Estimates for ideal, clean interfaces

{"formula": "Al(111)/BaF2(111) interface", "xc": "ML-estimated r2SCAN+rVV10", "remark": "this method failed a lab check: a work of adhesion's change between two substrates", "work of separation [J/m²]": 0.51}
{"formula": "film of Nb4AlC3(0001) [P6_3/mmc] on GaSb(110) [F-43m]", "xc": "ML-estimated r2SCAN+rVV10", "remark": "this method failed a lab check: work of separation", "work of separation [J/m²]": 2.52}
{"formula": "film of Ir(110) [Fm-3m] on YNi2(110) [Fd-3m]", "xc": "ML-estimated r2SCAN+rVV10", "work of separation [J/m²]": 4.99}
{"formula": "Ni(001)/LaGaO3(100) interface", "xc": "ML-estimated r2SCAN+rVV10", "remark": "this method failed a lab check: a work of adhesion's change between two substrates", "work of separation [J/m²]": 1.78}
{"formula": "film of NdZn(110) [Pm-3m] on Ta(100) [Im-3m]", "xc": "ML-estimated r2SCAN+rVV10", "work of separation [J/m²]": 2.92}
{"formula": "film of BaS3(100) [P-42_1m] on AuI(001) [P4_2/ncm]", "xc": "ML-estimated r2SCAN+rVV10", "work of separation [J/m²]": 0.25}
{"formula": "film of LaTe(100) [Fm-3m] on CdTe(100) [F-43m]", "xc": "ML-estimated r2SCAN+rVV10", "remark": "this method failed a lab check: work of separation", "work of separation [J/m²]": 1}
{"formula": "Sr(001)/TaSi2(11−21) interface", "xc": "ML-estimated r2SCAN+rVV10", "remark": "this method has passed no lab check, and failed one on pairs that react", "work of separation [J/m²]": 1.6}
{"formula": "film of ZnSnSb2(100) [I-42d] on KLaS2(10-14) [R-3m]", "xc": "ML-estimated r2SCAN+rVV10", "work of separation [J/m²]": 0.3}
{"formula": "film of ErMg(100) [Pm-3m] on Mo2B(001) [I4/mcm]", "xc": "ML-estimated r2SCAN+rVV10", "work of separation [J/m²]": 3.88}
{"formula": "film of ZrAl3(001) [I4/mmm] on NiTe2(0001) [P-3m1]", "xc": "ML-estimated r2SCAN+rVV10", "work of separation [J/m²]": 1.38}
{"formula": "film of Rh(100) [Fm-3m] on Ti4O5(001) [I4/m]", "xc": "ML-estimated r2SCAN+rVV10", "work of separation [J/m²]": 3.85}